Surrogate-model predictions

Calculations on Ga_O with a neighbouring V_O carrying total charge +1 in ZrO2 (tetragonal) with ML-predicted HSE06 yield a migration barrier of 2.72 eV.
With estimated HSE06, we obtain for diffusion of interstitial vanadium in 3C-carborundum (q=+4) a migration barrier of 2.9 eV.
With estimated r2SCAN, we obtain for Pd_Si–V_Si pair in NiSi (orthorhombic) a migration energy of 1.73 eV.
With ML-estimated r2SCAN, we obtain for vacancy-assisted As on O sites (with V_O), q = +1 in Y3Al5O12 (garnet) a migration barrier of 2.21 eV.
With estimated r2SCAN, we obtain for interstitially diffusing Cu with charge 0 in SiO2 (space group P3221) (α-quartz) a migration barrier of 0.13 eV.
With estimated r2SCAN, we obtain for Ru(i) carrying total charge +2 in Al2O3 (θ-phase) a long-range migration barrier of 1.38 eV.
Calculations on I_i with charge +3 in WS2 (bulk 2H) with estimated r2SCAN yield a migration barrier of 1.38 eV.
With estimated r2SCAN, we obtain for the +3 state of the interstitial Ga atom in diamond a migration barrier of 2.13 eV.
With estimated HSE06, we obtain for Ca on the Cd site paired with a Cd vacancy carrying total charge -2 in zinc-blende CdTe a migration energy of 1.27 eV.
Calculations on Br in interstitial configuration in the +3 charge state in LiTaO3 (space group R3c) (rhombohedral) with surrogate HSE06 yield a migration barrier of 1.85 eV.
Calculations on vacancy-mediated F diffusion in GaAs (space group F-43m) (zinc-blende, on As's site, paired with a vacancy of As, charge +1) with ML-r2SCAN yield a migration barrier of 2.45 eV.
With ML-predicted r2SCAN, we obtain for the Ca_Cu–V_Cu complex in Cu (space group Fm-3m) (fcc) a migration enthalpy of 0.96 eV.
With ML-estimated r2SCAN, we obtain for diffusing As interstitials with charge +1 in ZnO (wurtzite) a diffusion barrier of 0.94 eV.
With ML-predicted r2SCAN, we obtain for vacancy-assisted Te on O sites (with V_O) with charge +2 in GeO2 (space group P3121) (α-quartz) a long-range migration barrier of 3.15 eV.
Calculations on the +2 state of mobile interstitial Fe in HfSiO4 (zircon-type) with ML-predicted r2SCAN yield a hopping barrier for long-range diffusion of 0.55 eV.
Calculations on Ba atom at an interstitial site carrying total charge +2 in Si2N2O (space group Cmc21) (orthorhombic) with estimated r2SCAN yield an energy barrier for diffusion (excluding formation) of 1.37 eV.
Calculations on the -1 state of the Ga interstitial in silicon with ML-estimated r2SCAN yield a migration enthalpy of 0.9 eV.
Calculations on Cu_Ca bound to a nearest-neighbour Ca vacancy in the -3 charge state in CaF2 (fluorite-type) with estimated r2SCAN yield a migration energy of 1.68 eV.
Calculations on arsenic migration by the interstitial mechanism in Y2O3 (space group Ia-3) (bixbyite, charge +5) with ML-predicted r2SCAN yield a kinetic barrier to long-range diffusion of 2.15 eV.
With surrogate HSE06, we obtain for Pd interstitial in charge state +1 in AlN (wurtzite) a migration barrier of 0.9 eV.
With estimated r2SCAN, we obtain for W_Ga + V_Ga complex with charge -2 in GaN (wurtzite) a hopping barrier for long-range diffusion of 2.73 eV.
With ML-r2SCAN, we obtain for vacancy-assisted Ba on Nb sites (with V_Nb) in bcc Nb a diffusion barrier of 1.45 eV.
With ML-r2SCAN, we obtain for vacancy-mediated W_Be (V_Be partner) [0] in BeO (space group P63mc) (wurtzite) a migration barrier of 2.92 eV.
With ML-estimated r2SCAN, we obtain for interstitial Mg carrying total charge 0 in La2O3 (hexagonal) a migration barrier of 1.03 eV.